Surrogate-model predictions

According to estimated r2SCAN, Ar hopping between interstitial positions in GaSb (No. 216) (zinc-blende, charge state 0) has a migration barrier of 0.98 eV.